ML estimates (not simulated directly).

Within ML-r2SCAN+rVV10, (GeO2)0.68(ZrO2)0.32 glass (remark: a learned potential made the glass) is found to have a density of 4.38 g/cm³.